Machine-learning estimates, not calculations

[surrogate HSE06] β-Ga2O3, Mo on the Ga sublattice immediately neighbouring a vacancy left by a missing O atom (remark: shallow levels aren't counted): +3/+2 level relative to the VBM = 2.23 eV
[ML-HSE06] alpha-quartz SiO2 (P3221), complex of the Ba_Si substitutional defect and substitutional Ge on the Si site at nearest-neighbour separation (remark: shallow levels aren't counted): 0/-1 thermodynamic level (from VBM) = 2.73 eV
[ML-predicted HSE06] monoclinic HfO2 (P21/c), Na at a Hf site paired with a Cu atom at an interstitial site (remark: shallow levels aren't counted): (+1/0) level measured from the valence band maximum = 0.76 eV
[ML-HSE06] wurtzite GaN (P63mc), nearest-neighbor pair of a manganese interstitial and interstitial carbon (remark: shallow levels aren't counted): 0/-1 charge-state transition energy above the VBM = 2.91 eV
[ML-predicted HSE06] m-ZrO2, In on Zr's site next to Sr on Zr's site (remark: shallow levels aren't counted): position of the -1/-3 level above the VBM = 1.75 eV
[ML-HSE06] silicon, O_i defect as a nearest neighbour of an interstitial Co atom (remark: shallow levels aren't counted): (+1/0) level measured from the valence band maximum = 1.11 eV
[surrogate HSE06] zinc-blende InP, nearest-neighbor pair of P in place of one In atom and Al in place of one In atom (remark: shallow levels aren't counted): +2/+1 charge-state transition energy above the VBM = 0.92 eV
[ML-HSE06] rhombohedral LaAlO3 (R-3c), vacant La site paired with the La vacancy at nearest-neighbour distance (remark: shallow levels aren't counted): thermodynamic charge transition level (-3/-4) from the valence band = 1.13 eV